Values estimated by a neural network for known or invented materials (not first-principles results):

Compound  Space group  System  Functional  Work function φ [eV]
Sc2SiIr5B2(311) slab  P4/mbm  -  ML-DFT (r2SCAN)  4.55
Nb2FeAs  P63/mmc  (0001) surface  ML-DFT (r2SCAN)  4.44
LaNiIrGa2  P4/nmm  (111) surface  ML-DFT (r2SCAN)  3.75
AcSrN4(100) slab  C2  -  ML-DFT (r2SCAN)  2.31
Sr3Zr2N4  Immm  (011) surface  ML-DFT (r2SCAN)  2.60
BaIrO3  P63/mmc  (10-10) surface  ML-DFT (r2SCAN)  3.16
Sn7Cd2Mn2Nd6(102) slab  P-1  -  ML-DFT (r2SCAN)  3.61
Cd9Ru4La11(120) slab  Cmmm  -  ML-DFT (r2SCAN)  2.94